B1 Ga1 P2 (I-42d) was studied in ML-r2SCAN, where its optical dielectric constant equals 9.9. F-43m InAs(110) on top of I4/mcm Mo5Si3(110) was studied in ML-r2SCAN+rVV10 (remark: this method failed a lab check), where its separation work equals 2.27 J m-2. Within ML-HSE06, Fe1 Mg1 Mn7 Se10 Si1 (P2) is found to have an optical dielectric constant of 6.03. the SrHfO3–Sr0.5Pb0.5Hf0.75Ti0.25O3 heterointerface, strained to SrZrO3 (001) was studied in an ML model of a dielectric-dependent hybrid + spin-orbit coupling (remark: this method failed a lab check), where its conduction band discontinuity ΔEc (positive if higher in the second layer) equals -1.57 eV. diamond-type C(110) with a CuPd(110) overlayer was studied in ML-r2SCAN+rVV10 (remark: this method failed a lab check), where its ideal work of separation (W_sep) equals 3.78 J m-2. AlAs0.9375P0.0625/In0.4375Al0.4375Ga0.125As on InP(001) was studied in ML-HSE06 + spin-orbit coupling (remark: this method failed a lab check), where its conduction band discontinuity ΔEc (positive if higher in the second layer) equals -0.14 eV. Cd2 Mn1 O6 Ti1 (R3) was studied in ML-r2SCAN, with HSE06's ε∞, where its total (electronic + ionic) dielectric constant equals 25.8. Ca8 Cu1 Ir2 (Cm) was studied in ML-r2SCAN, where its formation energy from the elements equals -0.18 eV/atom. The Se_Cl defect in ordered PbBr0.5Cl1.5 (I-42m) was studied in an ML model of the study of a defect (r2SCAN+rVV10, against HSE06's band edges) (remark: further charges may be stable), where its formation energy of the defect with the Fermi level at mid-gap, under growth conditions that favour it equals 0.36 eV. The (111) surface plane of C3 F4 (Pbcn) was studied in ML-r2SCAN, where its ionization potential equals 7.59 eV. Within ML-r2SCAN, the (001) surface plane of Lu1 N1 (Pnnm) is found to have a surface energy of 1.24 J m-2. Within ML-HSE06, Ga2 Hg1 O4 (P6322) is found to have an optical dielectric constant of 3.70. CrAgP2Se6 (2L) was studied in ML-r2SCAN+rVV10 (remark: this method failed a lab check), where its interfacial work of separation equals 0.262 J m-2. Within ML-r2SCAN, NbPt6Cu5 (Cmmm) is found to have a resistivity ρ at 300 K of 10.8 micro-ohm cm. Within ML-r2SCAN+rVV10, the (20-3) surface plane of Be4 Mg1 S3 Se2 (C2) is found to have an ionization potential of 6.47 eV. Within ML-r2SCAN+D3, amorphous germanium-arsenic-selenium-sulfur (14 at.% Ge, 43 at.% As, 36 at.% Se and 7 at.% S) (remark: a learned potential made the glass) is found to have a formation energy per atom of -0.04 eV/atom. Within ML-r2SCAN+rVV10, Al1 In1 Sb2 Te6 (R3m) (remark: without LO-TO splitting) is found to have a highest-frequency Γ mode without LO–TO splitting of 266 1/cm. Within ML-r2SCAN, La5Ho5InGa3Rh2 (I4/mcm) is found to have a formation energy from the elements of -0.64 eV/atom. Within ML-r2SCAN, the Ta2Se/H-terminated diamond(111) metal-semiconductor junction is found to have an interface energy per unit area of -0.56 J m-2. barium in silver at 700 K was studied in ML-r2SCAN, where its ΔG_seg at grain boundaries equals -1.33 eV. The (001) surface plane of Ag1 Fe1 O7 P2 (P-1) was studied in ML-r2SCAN, where its ionization potential equals 6.63 eV. Within an ML model of the study of a defect (r2SCAN+rVV10, against HSE06's band edges), the S_Cl defect in Cl2 Hf1 I2 (P2/c) (remark: further charges may be stable) is found to have a formation energy of the defect with the Fermi level at mid-gap, under growth conditions that favour it of 0.72 eV. Within an ML model of a dielectric-dependent hybrid + spin-orbit coupling, the KNbO3–KTa0.25Nb0.75O3 heterointerface, strained to KSbO3 (001) (remark: this method failed a lab check) is found to have a valence band discontinuity ΔEv (positive if higher in the first layer) of 0.06 eV. La2 Mg1 Ni1 O6 (C2/m) was studied in ML-r2SCAN+U (remark: without LO-TO splitting), where its highest-frequency Γ mode without LO–TO splitting equals 705 1/cm. amorphous Si22.4Al13.1O64.5 was studied in ML-r2SCAN with HSE06's shift (remark: a learned potential made the glass; this method failed a lab check), where its estimated optical band gap Eg from the Tauc plot equals 6.50 eV. Bi1 Co3 S10 Tb5 Ti1 (P-3m1) was studied in ML-r2SCAN+rVV10, where its formation energy from the elements equals -1.64 eV/atom. F4 O3 Ta1 V1 (Cc) was studied in ML-HSE06 with spin-orbit coupling where it matters, averaged at 300 K, over all directions, where its average hole effective mass (HSE06) equals 4.0 m₀. Li3PO4(110) with a Fe(110) overlayer was studied in ML-r2SCAN+rVV10 with HSE06 band edges, where its n-type Schottky barrier equals 4.20 eV. Within ML-r2SCAN with HSE06's shift, amorphous Zr25.2La9.8O65 (remark: a learned potential made the glass; this method failed a lab check) is found to have an estimated optical band gap Eg from the Tauc plot of 5.18 eV. The Se_Cl defect in Cd1 Cl8 K6 (P1) was studied in ML-r2SCAN with HSE06 band edges (remark: further charges may be stable), where its (1−/0) defect level above the top of the valence band equals 2.54 eV. Within ML-r2SCAN, Al1 C1 V3 (Cmcm) is found to have a bulk modulus B0 of 185 GPa. amorphous Nb-doped SiO2 (22 cation % Nb) was studied in ML-r2SCAN with HSE06's shift (remark: a learned potential made the glass; this method failed a lab check), where its estimated optical band gap Eg from the Tauc plot equals 4.97 eV.